Surrogate-model predictions

ML-predicted HSE06 run on 4H-SiC (space group P63mc), vacancy–bromine defect pair (Vac_Si–Br_Si) (remark: shallow levels aren't counted) finished: (1-/0) acceptor level above the valence band = 1.95 eV